Estimated by a model fitted to DFT

We ran ML-r2SCAN+rVV10 on the hexagonal HfB₂(0001)/cubic LaTe(100) interface and found that its work of separation is 2.43 J m-2.

When the tetragonal Zr₃Ge(100)/AlB2-type ThNi₂(101̄0) interface is calculated with ML-r2SCAN+rVV10, the work of separation is 4.59 J m-2.

When the cubic ScPt₃(100)/hexagonal V₂AlC(0001) interface is calculated with ML-r2SCAN+rVV10, the work of separation is 5.39 J m-2.

We ran ML-r2SCAN+rVV10 on the cubic SrSe(100)/cubic CsCl(110) interface and found that its work of separation is 0.28 J m-2.

When Pm-3m LaSn3(111) on Pmmm KAuO2(001) is calculated with ML-r2SCAN+rVV10 (remark: this method failed a lab check: work of separation), the work of separation is 0.27 J m-2.

When the rhombohedral Y₂C(101̄4)/monoclinic Ta₆S(001) interface is calculated with ML-r2SCAN+rVV10, the work of separation is 2.93 J m-2.

We ran ML-r2SCAN+rVV10 on P6322 Ni3N(11-21) on P6/mmm NbAu2(11-20) and found that its work of separation is 3.87 J m-2.

We ran ML-r2SCAN+rVV10 on Pb(001)/Al-terminated LiAlO₂(101) (γ-LiAlO2 type) (remark: this method failed a lab check: a work of adhesion's change between two substrates) and found that its work of separation is 0.56 J m-2.

When the face-centered cubic Al(110)/rhombohedral Sr₂NI(0001) interface is calculated with ML-r2SCAN+rVV10 (remark: this method failed a lab check: work of separation), the work of separation is 0.22 J m-2.

When the hexagonal Re(0001)/1T-PtTe₂(0001) interface is calculated with ML-r2SCAN+rVV10, the work of separation is 1.83 J m-2.

When the cubic ZrMo₂(110)/orthorhombic perovskite YScO₃(100) interface is calculated with ML-r2SCAN+rVV10 (remark: this method failed a lab check: work of separation), the work of separation is 2.39 J m-2.

When the body-centered cubic Na(110)/hexagonal Tb(101̄0) interface is calculated with ML-r2SCAN+rVV10, the work of separation is 0.84 J m-2.

When the orthorhombic VB(010)/hexagonal Pm(0001) interface is calculated with ML-r2SCAN+rVV10, the work of separation is 3.47 J m-2.

When the hexagonal Ru₇B₃(0001)/body-centered cubic Li(110) interface is calculated with ML-r2SCAN+rVV10, the work of separation is 3.08 J m-2.

We ran ML-r2SCAN+rVV10 on the B2 ThTe(110)/orthorhombic V₆Si₅(110) interface and found that its work of separation is 2.18 J m-2.

When the cubic YB₆(110)/cubic spinel ZnAl₂S₄(110) interface is calculated with ML-r2SCAN+rVV10 (remark: this method failed a lab check: work of separation), the work of separation is 1.19 J m-2.

When the cubic NiAl(111)/cubic ThN(100) interface is calculated with ML-r2SCAN+rVV10, the work of separation is 2.98 J m-2.

When the tetragonal Hf₂Si(211)/cubic AuZn(110) interface is calculated with ML-r2SCAN+rVV10, the work of separation is 3.04 J m-2.

When Pm-3m SrTiO3(100) on Fm-3m MgSe(100) is calculated with ML-r2SCAN+rVV10, the work of separation is 1.24 J m-2.

We ran ML-r2SCAN+rVV10 on the cubic YPt₃(110)/orthorhombic LaLuO₃(100) interface (remark: this method failed a lab check: work of separation) and found that its work of separation is 2.34 J m-2.

When the B1 LuN(100)/orthorhombic CaTiO₃(010) interface is calculated with ML-r2SCAN+rVV10, the work of separation is 1.46 J m-2.

We ran ML-r2SCAN+rVV10 on In(101) on N-ended Ta2N(11−21) (ε-Fe2N structure) (remark: this method has passed no lab check, and failed one on pairs that react) and found that its work of separation is 1.14 J m-2.

When the face-centered cubic Rh(110)/trigonal PtSe₂(0001) interface is calculated with ML-r2SCAN+rVV10, the work of separation is 1.89 J m-2.

When the tetragonal CoPt(100)/hexagonal CdS(0001)A interface is calculated with ML-r2SCAN+rVV10 (remark: this method failed a lab check: work of separation), the work of separation is 1.96 J m-2.